Within ML-r2SCAN, the crystalline rhodium/a-Al2O3 interface, with 2 interfacial O atoms per nm² (remark: a learned potential made the glass) is found to have an unrelaxed work of separation of 1.4 J/m^2.
the Ta3Tl/a-Al2O3 interface, with 4.5 interfacial O atoms per nm² was studied in ML-r2SCAN (remark: a learned potential made the glass), where its unrelaxed work of separation equals 2.0 J/m^2.
Within ML-r2SCAN, Sr3Nb on amorphous SiO2 (remark: a learned potential made the glass) is found to have an unrelaxed work of separation of 3.0 J/m^2.
Within ML-r2SCAN, the TcY/a-Al2O3 interface (remark: a learned potential made the glass) is found to have an unrelaxed work of separation of 3.0 J/m^2.